Estimated by a model fitted to DFT

formula & functional & remark & ideal work of separation [J/m²] \\
\hline
V(110) on top of Cs$_{2}$TeBr$_{6}$(111) & ML-estimated r²SCAN+rVV10 & this method failed a lab check: work of separation & 1.6 \\
CoB(001) on top of monoclinic BiVO$_{4}$(110) & ML-estimated r²SCAN+rVV10 & this method failed a lab check: work of separation & 1.5 \\